Output of a DFT surrogate for materials that may not exist

| Crystal | Space group | System | Method | Remark | Result |
|---|---|---|---|---|---|
| ScTe6Y3 | R-3 | Vac_Sc^0 center, Sc-rich | ML-r²SCAN+rVV10 | - | formation enthalpy 5.93 eV |
| Al2B3Ho3O12 | Pna21 | - | ML-r2SCAN meta-GGA | without LO-TO splitting | top zone-centre optical mode 1174 cm^-1 |
| Ca4N2S | Pnma | - | ML-r2SCAN meta-GGA | - | static k value 19.4 |
| As3AuTh4 | R-3m | - | ML-r²SCAN+rVV10 | - | formation energy from the elements -1.33 eV per atom |